According to ML-r2SCAN shifted to the HSE06 gap with spin–orbit coupling, N$_2$SrTh in R-3m has a maximum theoretical PV efficiency for a 0.5-micrometer-thick absorber (direct absorption only) of 24.0 %.

According to ML-r2SCAN, Pd7GaTe2 in I4/mmm has an Im ε$_{inter}$ at ħω = 2 eV of 19.3.

At the ML-r2SCAN level, BiNi6Al in P4/mmm shows an absolute value of the spin polarization at E$_F$ of 28.0 %.

At the ML-r2SCAN level, CrNaO$_4$Rb in P2$_1$/c shows a strongest IR peak position of 917 1/cm.